Estimated by a model fitted to DFT

With ML-r2SCAN+rVV10, we obtain for CaZn2As2(0001) (P-3m1) with a nickel monoaluminide (111) (Pm-3m) overlayer (remark: this method failed a lab check: work of separation) a work of separation of 2.6 J/m².

Calculations on C2/m Ni3Sn4(001) on Cmcm Sr3Sn2O7(100) with ML-r2SCAN+rVV10 (remark: this method failed a lab check: work of separation) yield a work of separation of 0.8 J/m².